Machine-learning estimates, not calculations

formula  functional  remark  ideal work of separation [J m-2]
P63/mmc Zn(0001) on P63/mmc PtSn(10-11)  ML-estimated r²SCAN+rVV10  -  2.21
SrTl(111) on SiS₂(100)  ML-estimated r²SCAN+rVV10  this method failed a lab check: work of separation  0.39
WB₂(0001) on Dy₂O₂Te(103)  ML-estimated r²SCAN+rVV10  this method failed a lab check: work of separation  2.37
YGe₃(010) on YMg(100)  ML-estimated r²SCAN+rVV10  -  3.83
Im-3m Li(110) on P63/mmc ZrNi3(10-11)  ML-estimated r²SCAN+rVV10  -  2.65
C2 Ni5Ge3(100) on Fm-3m KCl(110)  ML-estimated r²SCAN+rVV10  this method failed a lab check: work of separation  0.57
Fm-3m TbAs(100) on P6/mmm SrAg5(0001)  ML-estimated r²SCAN+rVV10  -  1.46
α-W(100) on CrO₂(101)  ML-estimated r²SCAN+rVV10  -  3.79
Ru₇B₃(0001) on RbSmS₂(0001)  ML-estimated r²SCAN+rVV10  this method failed a lab check: work of separation  0.57
SnO₂(100) on Ba₂SnO₄(001)  ML-estimated r²SCAN+rVV10  -  0.59
TbMg(100) on La₂TiO₅(001)  ML-estimated r²SCAN+rVV10  this method failed a lab check: work of separation  2.35
P-6m2 WC(11-20) on F-43m GaAs(110)  ML-estimated r²SCAN+rVV10  this method failed a lab check: work of separation  2.05
HfIr₃(111) on Ba₅Ta₄O₁₅(0001)  ML-estimated r²SCAN+rVV10  this method failed a lab check: work of separation  1.29
Al(111) deposited on NiGe(011)  ML-estimated r²SCAN+rVV10  this method has passed no lab check, and failed one on pairs that react  1.96
Pnnm Ti2Se(010) on Fm-3m TiN(100)  ML-estimated r²SCAN+rVV10  -  1.92
TaIr₃(100) on CaZrO₃(010)  ML-estimated r²SCAN+rVV10  this method failed a lab check: work of separation  3.08
P21/m HfS3(001) on P2/c Lu2WO6(001)  ML-estimated r²SCAN+rVV10  -  0.48
Pm-3n Nb3Sn(100) on Pbca HfO2(010)  ML-estimated r²SCAN+rVV10  this method failed a lab check: work of separation  2.24
Lu(101̄0) on KH(100)  ML-estimated r²SCAN+rVV10  this method failed a lab check: work of separation  0.79
I-42d CdSnAs2(110) on P42/mnm GeO2(100)  ML-estimated r²SCAN+rVV10  -  0.53
I41/a BaMoO4(101) on I4/mmm RbAgO(110)  ML-estimated r²SCAN+rVV10  -  0.75
BaZnF₄(010) on ScAlN₂(010) [wurtzite (10-10)]  ML-estimated r²SCAN+rVV10  -  1.12
HgF₂(111) on Ag₂SO₄(001)  ML-estimated r²SCAN+rVV10  -  0.68
Al(111) on B-ended Ta2B(001) (CuAl2 structure)  ML-estimated r²SCAN+rVV10  this method has passed no lab check, and failed one on pairs that react  3.13
AgBr(100) on SrZn₂As₂(101̄1)  ML-estimated r²SCAN+rVV10  -  0.82
F-43m NbFeSb(110) on F-43m ZrCoBi(100)  ML-estimated r²SCAN+rVV10  -  2.39
Fm-3m ScSb(100) on Amm2 BaTiO3(010)  ML-estimated r²SCAN+rVV10  this method failed a lab check: work of separation  1.23
ScSb(100) on PbCl₂(100)  ML-estimated r²SCAN+rVV10  this method failed a lab check: work of separation  0.63
cubic LaAlO₃(100) on AlP(100)  ML-estimated r²SCAN+rVV10  -  2.06
Pb₂OClF(010) on Ge(100)  ML-estimated r²SCAN+rVV10  -  0.71
NbIr(101) on SnSb₂Te₄(0001)  ML-estimated r²SCAN+rVV10  this method failed a lab check: work of separation  1.59
I4/mcm AgAuF4(100) on C2/c Ba2ZnO3(001)  ML-estimated r²SCAN+rVV10  -  1.05